Values estimated by a neural network for possibly hypothetical materials (not simulated directly):

ML-r2SCAN meta-GGA gives MoCo2Al2 (P-6) an absorption of a small sphere in water (700 to 1350 nm) of 4.30 μm²/μm³.